# Surrogate-model predictions for materials that may not exist

1. monoclinic AgC2O6Ru (C2/c, no. 15): ML-r²SCAN+U predicted least direct gap slope with log volume 0.30 eV
2. triclinic S14Se2W3 (P1, no. 1): ML-r2SCAN predicted least direct gap slope with log volume 1.28 eV
3. Ba2TeO3 (P-3): ML-r2SCAN predicted least direct gap slope with log volume 0.68 eV
4. rhombohedral BiCaO6Y2 (R-3, no. 148): ML-r2SCAN predicted least direct gap slope with log volume -0.79 eV
5. monoclinic Al4O8Sn (C2/m, no. 12): ML-r2SCAN predicted least direct gap slope with log volume -8.40 eV
6. monoclinic BaRbS3Sc (C2/m, no. 12): ML-r²SCAN+rVV10 predicted least direct gap slope with log volume 1.43 eV
7. monoclinic AsBi3Se3 (P21/m, no. 11): ML-r²SCAN+rVV10 predicted least direct gap slope with log volume 3.49 eV
8. trigonal BaGaHSi (P3m1, no. 156): ML-r2SCAN predicted least direct gap slope with log volume -2.02 eV